Learned estimates of DFT results for real and hypothetical materials (not calculations).

When Ti2Ag (001) in No. 139 is calculated with ML-RPBE, the energy of oxygen adsorption with the revised Perdew–Burke–Ernzerhof (RPBE) functional is -2.67 eV.